Surrogate-model predictions

Formula, Space group, Case, Functional, Remark, Ε(-1/-2) referenced to the valence band edge [eV]
monoclinic HfO2, P21/c, Zr replacing a Hf atom beside B in place of one Hf atom, ML-predicted HSE06, shallow levels aren't counted, 5.19